Estimates, from a fitted model

Columns: ML-estimated thermal conductivity [W/m·K]; ML-estimated volume per atom [Å^3]; ML-estimated bulk modulus B [GPa]
Na0.2Cs0.8InS2 = 0.84 30.3 24.6
Lu3Fe5BiClO13 = 2.99 12.51 146
EuLaO3 = 3.48 15.61 127
ClZn = 2.77 24.3 18.0
LiGd0.41Er0.59F4 = 3.51 12.12 79
SbTeCl9 [Ima2, orthorhombic] = 0.69 30.2 10.0
PrY3Ag3PSe10 = 0.62 24.3 55
AlPdSb = 20.4 19.81 95
CuNiAg = 121 13.21 137
Ag3NbS3.69Se0.31 = 0.70 24.8 27.6
Ca0.25Cu0.75MgSi2O6 = 4.35 10.81 115
ZnSnP0.3As1.7 = 2.47 24.7 63
Cd0.84Be0.04Mg0.1128Sr0.0072Se = 2.05 27.2 53
Si3N3.71O0.2178S0.0022 [Fd-3m, cubic] = 29.3 9.16 273
Sc0.09Ga0.91N = 21.4 11.79 186
Co3O = 13.6 10.46 174
Ba3NbF11 = 1.25 15.64 40.5
SrIn2GeS6 [R3, rhombohedral] = 0.89 23.9 39.2
Cr0.92CuS4Sn1.08 = 1.27 18.95 77
Ag2As12Pd6Rh4Au = 6.9 16.91 132
As0.06P0.94Rh = 11.0 13.99 193
Y3NiInS7 = 1.44 21.1 67
CuCr0.79Sn1.21S4 = 1.23 19.22 73
RbZnBi = 1.87 34.7 25.0